Predictions of a model fitted to DFT for real and hypothetical materials.

With an ML model of a dielectric-dependent hybrid with spin–orbit coupling, we obtain for β-Al0.75In0.25GaO3/β-AlGaO3 on β-Al0.25Ga1.75O3(010) (remark: this method failed a lab check) an Ev(β-Al0.75In0.25GaO3) - Ev(β-AlGaO3) of 0.03 eV.